Surrogate-model predictions

1. hexagonal Zr3Al3C5 (0001) grown on trigonal CaI2 (0001): ML-predicted r2SCAN+rVV10 (remark: this method failed a lab check: work of separation) separation work 0.29 J/m²
2. cubic ZrRu (110) grown on cubic Pt (111): ML-predicted r2SCAN+rVV10 separation work 4.97 J/m²
3. tetragonal ZnF2 (100) grown on cubic AgCl (110): ML-predicted r2SCAN+rVV10 separation work 0.56 J/m²
4. cubic Li (110) grown on monoclinic Ir4Si5 (10-1): ML-predicted r2SCAN+rVV10 separation work 2.46 J/m²
5. InTaO4 (−111)–AgMg (110) interface: ML-predicted r2SCAN+rVV10 (remark: this method failed a lab check: a work of adhesion's change between two substrates) ideal work of separation (W_sep) 1.36 J/m²
6. Fm-3m Al(110) on F-43m LiZnN(100): ML-predicted r2SCAN+rVV10 (remark: this method failed a lab check: work of separation) separation work 1.78 J/m²
7. tetragonal IrO2 (110) grown on cubic Ir3Ge7 (100): ML-predicted r2SCAN+rVV10 separation work 2.6 J/m²
8. cubic LaMg2 (100) grown on cubic Co2FeAl (100): ML-predicted r2SCAN+rVV10 separation work 3.14 J/m²
9. hexagonal La (0001) grown on cubic HfIr3 (111): ML-predicted r2SCAN+rVV10 separation work 3.78 J/m²
10. tetragonal Mo2N (001) grown on monoclinic Ir4Si5 (001): ML-predicted r2SCAN+rVV10 separation work 3.34 J/m²
11. tetragonal V5Si3 (100) grown on orthorhombic AuSn4 (010): ML-predicted r2SCAN+rVV10 separation work 2.7 J/m²
12. cubic CaF2 (110) grown on trigonal CaI2 (0001): ML-predicted r2SCAN+rVV10 separation work 0.22 J/m²